Machine-learning estimates for materials that may not exist (not calculations):

ML-r2SCAN predicts that Li3TiFeCo5 (#194) has a net magnetization of 0.966 Bohr magnetons per atom. ML-r2SCAN gives Sr2CoAgSn4 (Amm2) a net magnetization of 0.000 Bohr magnetons per atom. ML-r2SCAN predicts that YUAl3Cr4C3 (#15) has a net magnetization of 0.000 Bohr magnetons per atom. ML-r2SCAN predicts that MnRh3Ni2 (#160) has a net magnetization of 0.002 Bohr magnetons per atom.